Y4B5Sb2Os3Pd in P-3m1 | ML-r²SCAN | bulk modulus B 139 GPa
InxGa1−xP (x = 0.5)/ZnSe heterostructure, pseudomorphic on Ge(110) | ML-HSE06 + SOC (remark: this method failed a lab check) | hole barrier from In0.5Ga0.5P into ZnSe 0.47 eV
BaSm2Te4 in Pnma, neutral Te vacancy, Te-rich | ML-r²SCAN | formation energy 3.68 eV
monolayer GeSe/CoSi2(111) interface | ML-r²SCAN+rVV10 | work per unit area to rigidly separate the interface 1.22 J m⁻²
Ba2ScWO6 in P2_1/c | ML-r²SCAN+U and HSE06 | ε_∞ 5.12
In0.0625Al0.9375As0.875Sb0.125/AlAs heterostructure, pseudomorphic on InP(110) | ML-HSE06 + SOC (remark: this method failed a lab check) | electron barrier from In0.0625Al0.9375As0.875Sb0.125 into AlAs -0.09 eV
monolayer MoSe2/TaSe2 interface | ML-r²SCAN+rVV10 | work per unit area to rigidly separate the interface 0.32 J m⁻²
InAs0.5P0.5/CdSe on InP(001) | ML-HSE06 + SOC (remark: this method failed a lab check) | electron barrier from InAs0.5P0.5 into CdSe -0.09 eV
Mg2HfPd8 in C2/m, (100)-oriented surface | ML-RPBE | energy of hydrogen adsorption with the revised Perdew–Burke–Ernzerhof (RPBE) functional -0.26 eV
C9H7N5 in Cmc2_1, (150)-oriented surface | ML-r²SCAN | surface energy 0.06 J m⁻²
Sc2WRe3 in P6_3/mmc, (0001)-oriented surface | ML-PBEsol | surface energy 2.84 J m⁻²
InAs/Al0.0625Ga0.9375As0.5Sb0.5 heterostructure, pseudomorphic on InAs(001) | ML-HSE06 + SOC (remark: this method failed a lab check) | electron barrier from InAs into Al0.0625Ga0.9375As0.5Sb0.5 0.51 eV
Mo, single aluminum impurity atom | ML-r²SCAN | solution energy E_sol (elemental solute reference) -0.65 eV
KGeAs in P6_3mc | ML-HSE06 | predicted band gap 0.95 eV
V(110) on AlF3(10−10) (rhombohedral trifluoride structure) | ML-r²SCAN+rVV10 (remark: this method failed a lab check) | work of separation 1.06 J m⁻²
NiPbS in P2_1/c, (100)-oriented surface | ML-r²SCAN+rVV10 | surface energy 0.50 J m⁻²